Estimated by a model fitted to DFT

## rhombohedral SbI3(0001) on a rhombohedral RbSmS2(0001) substrate
ML-predicted r2SCAN+rVV10 results
work of separation: 0.25 J/m²

## I41/amd Mg2NF(101) on P-3m1 SrMg2N2(0001)
ML-predicted r2SCAN+rVV10 results
work of separation: 0.92 J/m²

## cubic V3Ge(110) on an orthorhombic BaPd(010) substrate
ML-predicted r2SCAN+rVV10 results
work of separation: 1.77 J/m²

## hexagonal Ti(10-11) on a ZrSi2-type HfGe2(010) substrate
ML-predicted r2SCAN+rVV10 results
work of separation: 4.34 J/m²

## I4/mcm Pt3Ge(101) on P-3m1 CaMg2Bi2(0001)
ML-predicted r2SCAN+rVV10 results
remark: this method failed a lab check: work of separation
work of separation: 1.82 J/m²

## hexagonal Zn(0001) on a cubic TbHg(110) substrate
ML-predicted r2SCAN+rVV10 results
work of separation: 1.77 J/m²

## tetragonal TiSb2(101) on a hexagonal HfB2(11-20) substrate
ML-predicted r2SCAN+rVV10 results
work of separation: 2.5 J/m²

## α-MoB(001) on a face-centered cubic Ag(100) substrate
ML-predicted r2SCAN+rVV10 results
work of separation: 2.49 J/m²

## K(110) on ZrSi(111) (FeB structure)
ML-predicted r2SCAN+rVV10 results
remark: this method has passed no lab check, and failed one on pairs that react
work of separation: 0.93 J/m²

## cubic V3Sn(110) on a cubic Rb2Se(110) substrate
ML-predicted r2SCAN+rVV10 results
remark: this method failed a lab check: work of separation
work of separation: 1.08 J/m²

## Fd-3m Fe3O4(100) on P3121 BaZnO2(01-12)
ML-predicted r2SCAN+rVV10 results
remark: this method failed a lab check: work of separation
work of separation: 1.8 J/m²

## B2 TiRe(110) on a half-Heusler TaRuSb(110) substrate
ML-predicted r2SCAN+rVV10 results
remark: this method failed a lab check: work of separation
work of separation: 5.12 J/m²

## R-3m B13C2(01-12) on Pnma Ni3B(010)
ML-predicted r2SCAN+rVV10 results
work of separation: 4.89 J/m²

## cubic LaCd(110) on an InSe(0001) [P-6m2] substrate
ML-predicted r2SCAN+rVV10 results
remark: this method failed a lab check: work of separation
work of separation: 1.14 J/m²

## I-4 ZnAl2Te4(100) on Pnma YCuS2(100)
ML-predicted r2SCAN+rVV10 results
work of separation: 0.21 J/m²

## orthorhombic FeB(110) on an α-Ta(110) substrate
ML-predicted r2SCAN+rVV10 results
work of separation: 4.27 J/m²

## tetragonal CuAl2(101) on a monoclinic GdNbO4(110) substrate
ML-predicted r2SCAN+rVV10 results
remark: this method failed a lab check: work of separation
work of separation: 1.1 J/m²

## Mo-ended Mo3Si(001) (A15 type) covered by Cd(0001)
ML-predicted r2SCAN+rVV10 results
remark: this method has passed no lab check, and failed one on pairs that react
work of separation: 2.21 J/m²

## hexagonal AuSn(10-10) on an orthorhombic PdGe(111) substrate
ML-predicted r2SCAN+rVV10 results
work of separation: 1.86 J/m²

## bcc V(110) on a hexagonal SrPd5(10-10) substrate
ML-predicted r2SCAN+rVV10 results
work of separation: 4.69 J/m²

## I4/mmm Pr2O2Te(101) on R-3c TeO3(11-20)
ML-predicted r2SCAN+rVV10 results
work of separation: 2.36 J/m²

## tetragonal Fe2B(101) on a cubic Mo3Ge(100) substrate
ML-predicted r2SCAN+rVV10 results
work of separation: 3.89 J/m²

## face-centered cubic Ni(100) on a rhombohedral Al2O3(11-23) substrate
ML-predicted r2SCAN+rVV10 results
remark: this method failed a lab check: work of separation
work of separation: 1.75 J/m²

## bcc Li(110) on a rhombohedral Bi2Te2Se(0001) substrate
ML-predicted r2SCAN+rVV10 results
remark: this method failed a lab check: work of separation
work of separation: 1.45 J/m²

## α-Ge3N4(10-10) on an orthorhombic ScAlN2(010) [wurtzite (10-10)] substrate
ML-predicted r2SCAN+rVV10 results
work of separation: 2.92 J/m²

## body-centered tetragonal In(001) on a hexagonal Co(10-10) substrate
ML-predicted r2SCAN+rVV10 results
work of separation: 2.33 J/m²

## rhombohedral Sb(01-15) on a face-centered cubic Ag(100) substrate
ML-predicted r2SCAN+rVV10 results
work of separation: 1.12 J/m²

## P4/mbm Mo3B2(201) on Fd-3m ZnFe2O4(110)
ML-predicted r2SCAN+rVV10 results
remark: this method failed a lab check: work of separation
work of separation: 2.54 J/m²

## cubic Li2Te(110) on a NaCl-type LuN(100) substrate
ML-predicted r2SCAN+rVV10 results
work of separation: 0.58 J/m²

## orthorhombic CuTe(001) on a cubic GaP(110) substrate
ML-predicted r2SCAN+rVV10 results
remark: this method failed a lab check: work of separation
work of separation: 0.27 J/m²

## hexagonal Re(10-11) on an orthorhombic NiGe(001) substrate
ML-predicted r2SCAN+rVV10 results
work of separation: 3.8 J/m²

## fluorite-type NiSi2(111) on a tetragonal Zr2Si(101) substrate
ML-predicted r2SCAN+rVV10 results
work of separation: 3.35 J/m²